Task: estimate the ML-r²SCAN+rVV10 result for a-Al47O8S24Zr21 (remark: a learned potential made the glass).
Answer: mean coordination 8.3

Task: estimate the ML-r²SCAN+rVV10 result for amorphous Si50As25Se25 (remark: a learned potential made the glass).
Answer: mean coordination 3.3

Task: estimate the ML-r²SCAN result for a-B31Ni17P52 (remark: a learned potential made the glass).
Answer: mean coordination 6.3

Q: What does ML-r²SCAN give for B7La11Y82 metallic glass (remark: a learned potential made the glass)?
A: The mean coordination is 11.7.

Task: estimate the ML-r²SCAN+rVV10 result for a-S21Sb44Se35 (remark: a learned potential made the glass).
Answer: mean coordination 2.5

Q: What does ML-r²SCAN give for Al9Co15Fe76 metallic glass (remark: a learned potential made the glass)?
A: The mean coordination is 12.7.

Task: estimate the ML-r²SCAN+rVV10 result for a-Ag49As2Ge49 (remark: a learned potential made the glass).
Answer: mean coordination 7.8

Task: estimate the ML-r²SCAN+rVV10 result for a-H22Ni52Si26 (1.552 g/cm3) (remark: a learned potential made the glass; the potential biases the coordination).
Answer: mean coordination 7.6

Q: What does ML-r²SCAN give for Ca50Fe26Zr24 metallic glass (remark: a learned potential made the glass)?
A: The mean coordination is 11.9.

Q: What does ML-r²SCAN+rVV10 give for a-As34S13Si46Te7 (remark: a learned potential made the glass)?
A: The mean coordination is 3.3.

Q: What does ML-r²SCAN+rVV10 give for a-As19P12Te69 (remark: a learned potential made the glass)?
A: The mean coordination is 2.4.

Q: What does ML-r²SCAN+rVV10 give for a-Se44Te16Zr40 (remark: a learned potential made the glass)?
A: The mean coordination is 5.6.